- K3Ta2NbO9 (space group C2/c): ML-r2SCAN pressure coefficient of the band gap dE_g/dP 15 meV/GPa
- Zr3Ni4As4 (space group I-42m): ML-r2SCAN predicted V(∂Eg^dir/∂V) -0.3 eV
- Cs4ZrPbI8Cl4 (space group P4/nmm): ML-r2SCAN+rVV10 cohesive energy 3.1 eV atom⁻¹
- C14H16Cl2BS2 (space group P-1): ML-r2SCAN+rVV10 shifted to the HSE06 gap birefringence Δn at 589 nm 1.1